ML estimates for materials that may not exist (not simulated directly)

We ran ML-r²SCAN on As4 Ba1 O14 Sr1 Zn2 in P-1, triclinic and found that its stiffness coefficient c11 is 124 GPa.